# Learned estimates of DFT results for real and hypothetical materials

At the ML-r²SCAN+rVV10 with HSE06 band edges level, F-43m BAs(110) on P2/c InTaO4(010) shows a valence band discontinuity ΔEv (positive if higher in BAs) of 3.76 eV.
At the ML-r²SCAN+rVV10 with HSE06 band edges level, Fm-3m KCl(100) on F-43m BN(100) shows a valence band discontinuity ΔEv (positive if higher in KCl) of -2.39 eV.
At the ML-r²SCAN+rVV10 with HSE06 band edges level, the RbBr(110)/Rb2Te(111) heterojunction shows a valence band discontinuity ΔEv (positive if higher in RbBr) of -2.41 eV.
At the ML-r²SCAN+rVV10 with HSE06 band edges level, the Si(110)/hexagonal BN(0001) heterojunction shows a valence band discontinuity ΔEv (positive if higher in Si) of 1.50 eV.
According to ML-r²SCAN+rVV10 with HSE06 band edges, the GeAsSe(001)/SnO2(110) heterojunction, coincidence cell 2 has a valence band discontinuity ΔEv (positive if higher in GeAsSe) of 2.39 eV.
According to ML-r²SCAN+rVV10 with HSE06 band edges, the CuBSe2(101)/LaYO3(001) heterojunction has a valence band discontinuity ΔEv (positive if higher in CuBSe2) of 2.23 eV.
According to ML-r²SCAN+rVV10 with HSE06 band edges, the CsF(100)/MgO(100) heterojunction has a valence band discontinuity ΔEv (positive if higher in CsF) of -2.58 eV.
At the ML-r²SCAN+rVV10 with HSE06 band edges level, the Na3As(0001)/Ba2ZnAs2(110) heterojunction shows a valence band discontinuity ΔEv (positive if higher in Na3As) of -0.41 eV.
According to ML-r²SCAN+rVV10 with HSE06 band edges, the MgAl2O4(110)/KLaO2(10-14) heterojunction has a valence band discontinuity ΔEv (positive if higher in MgAl2O4) of -1.46 eV.
At the ML-r²SCAN+rVV10 with HSE06 band edges level, the ZnFe2O4(100)/AgBr(100) heterojunction shows a valence band discontinuity ΔEv (positive if higher in ZnFe2O4) of -1.08 eV.
At the ML-r²SCAN+rVV10 with HSE06 band edges level, Fm-3m Rb2O(111) on Pnma GeS(001) shows a valence band discontinuity ΔEv (positive if higher in Rb2O) of 0.74 eV.
According to ML-r²SCAN+rVV10 with HSE06 band edges, the In6S7(100)/TiNiSn(110) heterojunction has a valence band discontinuity ΔEv (positive if higher in In6S7) of 0.12 eV.
At the ML-r²SCAN+rVV10 with HSE06 band edges level, the CeO2(111)/KAuO2(011) heterojunction shows a valence band discontinuity ΔEv (positive if higher in CeO2) of -0.70 eV.
According to ML-r²SCAN+rVV10 with HSE06 band edges, Fm-3m KCl(100) on R-3c LaAlO3(10-14) has a valence band discontinuity ΔEv (positive if higher in KCl) of -0.78 eV.
According to ML-r²SCAN+rVV10 with HSE06 band edges, the Mg2NF(101)/BaS3(001) heterojunction has a valence band discontinuity ΔEv (positive if higher in Mg2NF) of 1.07 eV.
At the ML-r²SCAN+rVV10 with HSE06 band edges level, the Cu3NbS4(110)/tetragonal BaTiO3(100) heterojunction, coincidence cell 3 shows a valence band discontinuity ΔEv (positive if higher in Cu3NbS4) of 1.79 eV.